Estimates, from a fitted model

Hg₃TaNO₄ datasheet
ML-estimated static dielectric constant (typ.): 37.6
Among its properties, LiTaZnO₄ has an ML-estimated static dielectric constant ε_s of 12.9.